Surrogate-model predictions

Compound  Space group  Case  Method  Remark  Result
GeO2  P3121  Bi on interstitial sites in charge state +3, α-quartz  surrogate HSE06  -  activation energy for migration 0.99 eV
monoclinic ZrO2  P21/c  first-neighbour pair formed by W occupying one Zr site and Cl substituting for O  ML-estimated HSE06  shallow levels aren't counted  location of ε(+2/+1) above the valence band edge 3.18 eV